# A fitted model's guesses for known or invented materials

ML-r2SCAN run on hexagonal Al₂IrSr₆ (P-62m, No. 189) finished: elastic stiffness C11 = 41 GPa
ML-r2SCAN run on tetragonal ordered CaAu₂Ga₀.₅Al₁.₅ (P-4m2, No. 115) finished: elastic stiffness C11 = 125 GPa
ML-r2SCAN run on tetragonal PdV₂ (P4/nmm, No. 129) finished: average speed of sound = 2.87 km s⁻¹
ML-r2SCAN run on MnCo3Ni4Ge4 (Pnnm) finished: magnetization = 0.110 T
ML-HSE06 run on cubic La₄AlCuSe₈ (F-43m, No. 216) finished: electronic polarizability = 64.0 Å³ per formula unit
ML-r²SCAN+rVV10 and r²SCAN run on HgSrTe2 (Pmn21) finished: maximum e33 over all directions = 0.47 C/m²
ML-r²SCAN with HSE06's shift run on Al/Sc-doped ZrO₂ glass (12 cation % Al and 2 cation % Sc) (remark: a learned potential made the glass; this method failed a lab check) finished: refractive index n at λ = 633 nm = 2.151
ML-r²SCAN+U run on rhombohedral TcWInO₆ (R3, No. 146) finished: phonon free energy at 200 K = 57.4 meV atom⁻¹
ML-r2SCAN run on orthorhombic RuY₃Po (Pmmn, No. 59) finished: average interband ε₂ between 800 and 2500 nm = 24.1
ML-r2SCAN run on trigonal bismuth trifluoride (BiF₃) (P321, No. 150) finished: phonon free energy at 298 K = -9 meV atom⁻¹
ML-r2SCAN run on K2CaO2 (I4/mmm) finished: highest longitudinal-optic (LO) polar mode frequency = 567 1/cm
ML-r2SCAN run on tetragonal HfLa₂N₂ (P4/mbm, No. 127) finished: cohesive energy Ec including the spin-orbit interaction = 5.99 eV per atom
ML-r2SCAN run on Ca3AgCu8 (R3m) finished: 700–1350 nm absorption cross section per volume of a sphere in water in the small-particle limit = 3.70 μm²/μm³
ML-r²SCAN+rVV10 with HSE06 band edges run on CaMg₂Sb₂(0001) on top of GaSb(110) finished: conduction band offset (CaMg₂Sb₂ relative to GaSb) = 0.38 eV
ML-r²SCAN+rVV10 run on tetragonal BiBaK₂H (P4/mmm, No. 123) finished: energy offset of the second conduction band from the first = 0.19 eV
ML-r2SCAN run on Ca2Co2Si2N (Fmm2) finished: density = 4.11 g/cm³